Neural-network predictions for real and hypothetical materials (not first-principles results):

When Cu$_{2}$Pd$_{2}$B(110) in I4/mmm is calculated with ML-r²SCAN, the meta-GGA (r2SCAN) adsorption energy for *H is -0.38 eV.
We ran an ML model of the study of adsorption in HSE06 (starting from r2SCAN's structures) on the (312) surface of Mn3Cr9Co46 in Fm-3 and found that its ΔE$_{ads}$(CO) at the HSE06 level is -2.10 eV.